| Crystal | Space group | Case | Method | Remark | Result |
|---|---|---|---|---|---|
| Ge₆C₃O₂ | C2 | oxygen interstitial migration, path: the easiest | ML-r2SCAN on a learned potential's paths | - | migration barrier 1.0 eV |
| As5In4Se | P4/mmm | - | ML-r²SCAN | - | bulk modulus 64 GPa |
| Te | R3̄m | single silver impurity atom | ML-r2SCAN+rVV10 | - | heat of solution from its element 0.2 eV |
| Mo₃Bi₂S₂ | I2₁3 | - | ML-PBEsol+SOC | - | resistivity at 300 K 121 μΩ cm |
| Hf₂Ge | P6̄2m | neutral vacant germanium site (Va_Ge), in the germanium-rich limit | ML-r²SCAN | - | formation energy 3.8 eV |
| Hf4Ti7ZnAg7 | Pmmm | - | ML-r²SCAN | - | shear modulus 49 GPa |
| amorphous B75Ta20La5 oxide | - | - | ML-r2SCAN with HSE06's shift | a learned potential made the glass; this method failed a lab check | predicted Tauc gap 5.3 eV |
| TiMnAuP | P4/mmm | - | ML-PBEsol+SOC | - | resistivity at 300 K 53 μΩ cm |
| YPt₂Al₃ | P6/mmm | - | ML-r²SCAN | - | plasma frequency 5.2 eV |
| amorphous Y40Sr37Si23 oxynitride with 32% N | - | - | an ML model of a learned potential | - | density 4.4 g/cm³ |
| Ag₂ZnSiSe₃Te | P1 | temperature: 300 | ML-r²SCAN | - | mean lattice thermal conductivity with one isotope of each element at 300 K by the Boltzmann equation in r2SCAN 0.5 W/(m K) |
| ScSiTaO6 | P42nm | - | ML-HSE06 | - | predicted band gap 4.3 eV |